Calculated results with some random noise added

formula; symmetry; system; theory; remark; result
monoclinic HfO2; P21/c; substitutional C on the O site paired with substitutional Lu on the Hf site; approximate DFT-HSE06; -; (3+/2+) level relative to the valence band maximum 2.28 eV
wurtzite AlN; P63mc; substitutional Ca on the Al site paired with substitutional Li on the Al site; approximate DFT-HSE06; "the host may rearrange around Ca_Al–Li_Al(+2); the host may rearrange around Ca_Al–Li_Al(+1)"; (2+/+) level relative to the valence band maximum 0.45 eV
wurtzite GaN; P63mc; substitutional Ca on the Ga site paired with substitutional Ca on the Ga site; approximate DFT-HSE06; -; (−/2−) level relative to the valence band maximum 0.74 eV
monoclinic ZrO2; -; substitutional Sr on the Zr site paired with a missing O atom; approximate DFT-HSE06; -; (−/2−) level relative to the valence band maximum 5.2 eV
monoclinic HfZrO4; Pc; substitutional Ta on the Hf site paired with H at an interstitial site, atomically ordered alloy; approximate DFT-HSE06; some electrons of Ta_Hf–H_i(-3) may be the host's own; (2−/3−) level relative to the valence band maximum 5.15 eV
α-quartz SiO2; P3221; F on O's site next to Ge on Si's site; approximate DFT-HSE06; -; acceptor ionization energy (0/−) 4.26 eV
4H-SiC; P63mc; B on C's site next to interstitial O; approximate DFT-HSE06; -; (+/−) level relative to the valence band maximum 1.92 eV
alpha-Al2O3; R-3c; Fe on Al's site; approximate DFT-HSE06; -; (−/2−) level relative to the valence band maximum 7.36 eV